Surrogate-model predictions for materials that may not exist (not first-principles results):

Formula  Symmetry  Case  Functional  Remark  Result
CeZr9Be28N32  Cmc21  Zr monovacancy  ML-HSE06  further charges may be stable  (-1/0) charge transition level above the VBM 0.9 eV
Y3Si5 on ZnO(10-10)  -  -  ML-r2SCAN with HSE06 band edges  this method failed a lab check  n-type barrier height -0.4 eV
AuSb  Imma  -  ML-HSE06  -  predicted energy gap 0.0 eV
Sr3Al2(SeO3)6  R-3c  -  ML-r²SCAN  -  m_h* 14 m0
a-Sc-Ca-Si-O (cation ratio Sc:Ca:Si = 66:25:9)  -  -  ML-r2SCAN+rVV10  a learned potential made the glass  energy of formation -3.6 eV atom⁻¹
RhSbS3  Pnma  N-on-S substitution  ML-HSE06  further charges may be stable  (-1/0) charge transition level above the VBM 0.1 eV
a-Ge-Se-Si-As (20 at.% Se, 20 at.% Si and 8 at.% As, balance Ge)  -  -  an ML model of a learned potential  -  density 4.4 g/cc
CsPbCl3(110)/Ca3SiO(001) junction  -  -  ML-r2SCAN+rVV10  this method failed a lab check  work of separation W_sep 1.1 J/m^2
a-Ta-Ti-Ge-O (cation ratio Ta:Ti:Ge = 50:36:14)  -  -  ML-r²SCAN  a learned potential made the glass  dielectric constant κ (static) 19
amorphous Hf34Sb26S40  -  -  ML-r2SCAN+rVV10  a learned potential made the glass  E 59 GPa
Pd(111)/CaTiO3(001) (orthorhombic perovskite structure) interface  -  -  ML-r2SCAN+rVV10 with HSE06 band edges  -  n-type barrier height 0.7 eV
Ar(111)/HfS2(0001) heterojunction  -  -  ML-r2SCAN+rVV10 with HSE06 band edges  -  VBO (Ar − HfS2) -4.3 eV
MgZnSe2  I-42d  (102) face  an ML model of the study of adsorption in HSE06 (starting from r2SCAN+rVV10's structures)  -  E_ads(O) from HSE06 1.7 eV
Y2ZrCo2  Immm  (110) surface  ML-r²SCAN  -  surface energy 1.4 J/m^2
Ga2Co2In  C2/c  (11-2) face  ML-r²SCAN  -  work function φ 4.4 eV
a-Te-As-Au-Sb (26 at.% As, 15 at.% Au and 14 at.% Sb, balance Te)  -  -  ML-HSE06  a learned potential made the glass  predicted E_g excluding tail states 1.4 eV
Cmc21 Sr2Nb2O7(010) on R-3m Sb2Te2Se(0001)  -  -  ML-r2SCAN+rVV10  this method failed a lab check  work of separation W_sep 0.3 J/m^2
Au2S3  Im-3  (110) surface, from the bulk band edges  ML-r²SCAN  -  ionization energy 5.9 eV
SrY2PO2N3  Fmm2  (001) face  ML-r²SCAN  -  surface energy 1.4 J/m^2
Sr3Sc2P4  Pnma  (100) surface  ML-r²SCAN  -  E_ad of O using r²SCAN -0.9 eV
single-layer ZrS2 on an Au(110) electrode  -  -  ML-r2SCAN+rVV10  -  unrelaxed W_sep 0.8 J/m^2
Pt3Al2  P-3m1  (01-12) face  ML-r²SCAN  -  work function φ 4.9 eV
WMoO6  R3  -  ML-HSE06  -  predicted energy gap 3.3 eV
Sr3Ir2Sb3  Cmcm  -  ML-r2SCAN+rVV10  -  formation energy per atom -0.8 eV atom⁻¹
crystalline MoRu/a-ZrO2 gate stack, with 7 interfacial O atoms per nm²  -  -  ML-r²SCAN  a learned potential made the glass; this method failed a lab check  Φ_m,eff 4.8 eV
La14ScIn6Cu9Sn2  R3m  Sc and Sn on each other's sites, charge: 0  ML-r²SCAN  -  formation energy of a close antisite pair 1.1 eV
C14H14BrNO  P-1  -  ML-r2SCAN+rVV10  -  formation energy per atom -0.1 eV atom⁻¹
a-Al-Si-Mg-Sc-O (cation ratio Al:Si:Mg:Sc = 40:40:13:7)  -  -  an ML model of a learned potential  -  density 2.6 g/cc
MnTeO5  P21/c  at 300 K  ML-r2SCAN+U  -  lattice contribution to thermal conductivity in the isotopically pure limit 23 W/(m·K)
AuSn/Si(110) interface  -  -  ML-r2SCAN with HSE06 band edges  this method failed a lab check  n-type barrier height 0.7 eV
GaSb/Al0.5Ga0.5As0.375Sb0.625 on a (110) Al0.125Ga0.875Sb substrate  -  -  ML-HSE06 + spin-orbit coupling  this method failed a lab check  VBO (GaSb − Al0.5Ga0.5As0.375Sb0.625) 0.3 eV
KMnP4O12  P1  neutral O monovacancy, O-rich growth conditions  ML-r²SCAN  -  E_f 2.9 eV